Machine-learning estimates, not calculations

Task: estimate the ML-estimated r2SCAN+rVV10 result for a cubic Ir3Ge7 (100)/cubic Fe (100) junction.
Answer: work per unit area to separate the interface into two free surfaces 3.95 J m-2